ReHfCs2O6 (R-3m) by ML-r2SCAN+rVV10, from the Fermi surface -> average plasma frequency ω_p 0.84 eV
Au8AgCo4Zn3 (Cmmm) by ML-DFT-r2SCAN -> plasma energy 4.95 eV
AlRu6Hf5 (Immm) by ML-DFT-r2SCAN -> plasma energy 3.86 eV
SnHoHf (I422) by ML-DFT-r2SCAN -> plasma energy 2.83 eV
Ga3Ni12Ge3B (P4/mmm) by ML-DFT-r2SCAN -> plasma energy 3.30 eV
Au12Zn6VTi7Sc6 (Pmm2) by ML-DFT-r2SCAN -> plasma energy 1.97 eV
YbGa2 (P63/mmc) by ML-DFT-r2SCAN -> plasma energy 2.38 eV
AgPdZr2 (Fm-3m) by ML-DFT-r2SCAN -> plasma energy 5.03 eV
ZnPtSc (Cmcm) by ML-DFT-r2SCAN -> plasma energy 4.94 eV
Ga2Co7Fe3Mn2 (Pm) by ML-DFT-r2SCAN -> plasma energy 4.56 eV
ordered Zr0.125Ti0.875N (Fm-3m) by ML-DFT-r2SCAN -> plasma energy 7.02 eV
Zr6N7 (Cmcm) by ML-DFT-r2SCAN -> plasma energy 2.92 eV